A fitted model's guesses (not simulated directly):

With ML-r²SCAN, we obtain for WCaSr2O6 [C2/m] (temp. 300 K) a lattice contribution to thermal conductivity in the isotopically pure limit of 2.1 W/m-K.
With ML-r²SCAN+rVV10, we obtain for the (01-1) surface of YZrAsS5 [P-1] an ionisation energy of 6.2 eV.
With ML-r²SCAN+rVV10, we obtain for amorphous ZnO-In2O3-ZrO2 (molar ratio 73.9:13.6:12.5) (remark: a learned potential made the glass) an E_form of -1.9 eV per atom.
Calculations on Zr4H10F16O8 [P-1] with ML-r²SCAN+rVV10 yield an effective hole mass of 29 m_e.
With ML-r²SCAN with hybrid band edges, we obtain for amorphous Ca0.6Si0.4O1.02N0.25 in contact with 1L MoSe2 (remark: a learned potential made the glass; this method failed a lab check) a conduction-edge offset (barrier for electrons) of 2.8 eV.
Calculations on CoSrO2(221) [Cmcm] with ML-r²SCAN yield a surface energy of 0.8 J/m².
Calculations on ZnCa2As2 [Ibam] (temperature: 300) with ML-r²SCAN yield a Tr(κL)/3 of the isotopically pure material at room temperature (BTE, r2SCAN functional) of 2.3 W/m-K.
Calculations on Be3Mg2Se5(100) [I-4m2] (from the bulk band edges) with ML-HSE yield an ionisation energy of 6.3 eV.
With ML-GGA-PBEsol, we obtain for the (10-10) surface of La2Pd6Ge3 [P-62m] a WF of 3.4 eV.
Calculations on amorphous SiO2-Al2O3-SrO (molar ratio 69.9:22.7:7.4) with an ML model of a learned potential yield a dens. of 2.5 g/cm3.
Calculations on amorphous Te92Ge4Si4 with ML-r²SCAN+rVV10 (remark: a learned potential made the glass) yield a Young's modulus of 19 GPa.
With ML-r²SCAN+rVV10, we obtain for AuPrBaS3 [Cmcm] a heat of formation of -1.8 eV per atom.
With an ML model of a learned potential, we obtain for amorphous MgO-Al2O3-TiO2 (molar ratio 88.3:6.4:5.3) a dens. of 3.0 g/cm3.
With an ML model of a learned potential, we obtain for amorphous Sb27Se58Te15 a dens. of 5.2 g/cm3.
With ML-HSE, we obtain for WTeSe [R3m] a predicted E_gap of 1.2 eV.
With ML-r²SCAN, we obtain for MgPtCu4 [Pbca] a bulk modulus B of 145 GPa.
With ML-r²SCAN, we obtain for BeNaN [P1] a static dielectric constant of 8.
Calculations on the (100) surface of Ag3AsO4 [P-43n] (from the bulk band edges) with ML-r²SCAN yield an ionisation energy of 6.0 eV.
With ML-r²SCAN, we obtain for NbTi2MgLiC2O3(0001) [R3m] a surface energy of 0.9 J/m².
With ML-RPBE, we obtain for the (001) surface of La2HgPd2 [Immm] an E_ads of CO (RPBE) of -1.1 eV.
Calculations on amorphous Y2O3-Al2O3-SiO2 (molar ratio 31.5:26:42.5) with ML-r²SCAN+rVV10 (remark: a learned potential made the glass) yield a dens. of 3.8 g/cm3.
With ML-r²SCAN, we obtain for NaC3(11-22) [P-3m1] a surface energy of 0.4 J/m².
Calculations on Nb2Hf(01-13) [P-3m1] with ML-r²SCAN+rVV10 yield a WF of 4.2 eV.
Calculations on the SiGe (Ge fraction 0.90625)/SiSn (Sn fraction 0.03125) heterojunction, strained to Si0.21875Ge0.78125 (001) with ML-HSE06 + spin-orbit coupling (remark: this method failed a lab check) yield a band offset VBM(Si0.09375Ge0.90625) − VBM(Si0.96875Sn0.03125) of 0.5 eV.